Estimates for ideal, clean interfaces

ZrS(001) on a TaN(10-10) [P-6m2] substrate; surrogate r2SCAN+rVV10; interfacial work of separation 1.67 J m⁻²
CaTiO₃(001) on a BiAlO₃(11-20) substrate; surrogate r2SCAN+rVV10; interfacial work of separation 2.85 J m⁻²
Ni₃N(10-11) on a Mg(10-11) substrate; surrogate r2SCAN+rVV10; interfacial work of separation 3.2 J m⁻²
TaB(001) on a TmTl(111) substrate; surrogate r2SCAN+rVV10; interfacial work of separation 2.97 J m⁻²
Ag₂F(01-11) on a PbSe(110) substrate; surrogate r2SCAN+rVV10 (remark: this method failed a lab check: work of separation); interfacial work of separation 0.99 J m⁻²
TmAu(111) on an ilmenite-type CaSnO₃(0001) substrate; surrogate r2SCAN+rVV10 (remark: this method failed a lab check: work of separation); interfacial work of separation 1.72 J m⁻²
Mo(110) on a TmTl(110) substrate; surrogate r2SCAN+rVV10; interfacial work of separation 3.08 J m⁻²
LaCu₂(0001) on a Ga(111) substrate; surrogate r2SCAN+rVV10; interfacial work of separation 2.49 J m⁻²
NdSe(100) on a PrOCl(001) substrate; surrogate r2SCAN+rVV10 (remark: this method failed a lab check: work of separation); interfacial work of separation 0.79 J m⁻²
NbSi₂(10-10) on a NdPt₂(110) substrate; surrogate r2SCAN+rVV10; interfacial work of separation 3.69 J m⁻²
Ca(111) on VSi2(0001) (C40 structure); surrogate r2SCAN+rVV10 (remark: this method has passed no lab check, and failed one on pairs that react); interfacial work of separation 1.92 J m⁻²
RhSi(110) on a MgPd(110) substrate; surrogate r2SCAN+rVV10; interfacial work of separation 2.91 J m⁻²
Ti₃AlC(110) on a Ta₂N(11-2-1) substrate; surrogate r2SCAN+rVV10; interfacial work of separation 4.35 J m⁻²
YCu₅(10-10) on a ScAl₃(100) substrate; surrogate r2SCAN+rVV10; interfacial work of separation 2.98 J m⁻²
Au(001) on SiC(110) (zinc blende structure); surrogate r2SCAN+rVV10 (remark: this method failed its lab check); interfacial work of separation 2.39 J m⁻²
Fd-3m NdMg2(111) on Pmc21 AlGaN2(010) [wurtzite (10-10)]; surrogate r2SCAN+rVV10 (remark: this method failed a lab check: work of separation); interfacial work of separation 2.67 J m⁻²
CoPt(001) on an YH₂(111) substrate; surrogate r2SCAN+rVV10; interfacial work of separation 2.93 J m⁻²
P4/mmm TiAl(001) on Pm-3m CoAl(111); surrogate r2SCAN+rVV10; interfacial work of separation 5.36 J m⁻²
Ag₂F(10-10) on an AlP(110) substrate; surrogate r2SCAN+rVV10 (remark: this method failed a lab check: work of separation); interfacial work of separation 2.37 J m⁻²
HfW₂(100) on a Sr₃BiN(100) substrate; surrogate r2SCAN+rVV10 (remark: this method failed a lab check: work of separation); interfacial work of separation 2.56 J m⁻²
Ag(001)/Pb-terminated tetragonal perovskite-type PbTiO₃(100) stack; surrogate r2SCAN+rVV10 (remark: this method failed a lab check: a work of adhesion's change between two substrates); interfacial work of separation 0.69 J m⁻²
LiTl(110) on an InGaO₃(0001) substrate; surrogate r2SCAN+rVV10 (remark: this method failed a lab check: work of separation); interfacial work of separation 1.58 J m⁻²
Pt₃Ge₂(101) on a LuNbO₄(010) substrate; surrogate r2SCAN+rVV10 (remark: this method failed a lab check: work of separation); interfacial work of separation 0.47 J m⁻²
AcH₂(111) on a TiSi₂(010) [Cmcm] substrate; surrogate r2SCAN+rVV10; interfacial work of separation 2.1 J m⁻²
P63/mmc NiSb(10-10) on Pnma Sr2Ge(001); surrogate r2SCAN+rVV10 (remark: this method failed a lab check: work of separation); interfacial work of separation 1.47 J m⁻²
Nb₂Se(001) on a ScPt(110) substrate; surrogate r2SCAN+rVV10; interfacial work of separation 1.62 J m⁻²
P63/mcm Ti5Si3(0001) on Fm-3m Li2Se(111); surrogate r2SCAN+rVV10 (remark: this method failed a lab check: work of separation); interfacial work of separation 1.36 J m⁻²
AlSb(111)B on a Li₃P(0001) substrate; surrogate r2SCAN+rVV10; interfacial work of separation 1.22 J m⁻²
Pm-3m PrCd(100) on Pmmn TaNi3(010); surrogate r2SCAN+rVV10; interfacial work of separation 3.65 J m⁻²
Pm-3m BaZrO3(110) on Fd-3m Mg2GeO4(110); surrogate r2SCAN+rVV10; interfacial work of separation 3.18 J m⁻²
Al(111) on a Ni(110) substrate; surrogate r2SCAN+rVV10; interfacial work of separation 4.62 J m⁻²
Ti₂C(100) on a Cu₂CdSnTe₄(001) substrate; surrogate r2SCAN+rVV10 (remark: this method failed a lab check: work of separation); interfacial work of separation 2.08 J m⁻²